Y2PtGe in Amm2 was studied in ML-r2SCAN, where its interband part of Im ε(ω) at a photon energy of 5 eV equals 8.9. Within ML-r2SCAN, intermetallic Sr2CoSn9 in P4/mmm, no. 123 is found to have a density of electronic states at εF of 0.343 per eV per atom. Within ML-r²SCAN+rVV10, P4/mmm CoPt(100) on P6/mmm LaGa2(0001) is found to have a contact potential difference of 1.15 eV. Bi3Ag3SrBa2Se6S3 in P4/nmm, no. 129 was studied in ML-r²SCAN+rVV10, where its estimated volume deformation potential of the minimum direct band gap equals -0.57 eV. Within ML-r2SCAN, BiGeAsO6 in P312, no. 149 is found to have a highest piezoelectric harvester figure of merit of 2.12 GPa. Within ML-HSE06, scandium bismuth rhodium fluoride (Sc2BiRh6F27) in P-31m, no. 162 is found to have a high-frequency polarizability α∞ of 41.9 Å³ per formula unit. the Ca2SnO4(010) [Pbam]/Bi2Se3(0001) [R-3m] interface was studied in ML-r²SCAN+rVV10, where its shortest nearest-neighbor distance across the interface equals 2.67 Å. an YIn contact on InP(110) was studied in ML-r²SCAN with HSE06 band edges (remark: this method failed a lab check), where its Schottky barrier to the valence band equals 1.20 eV.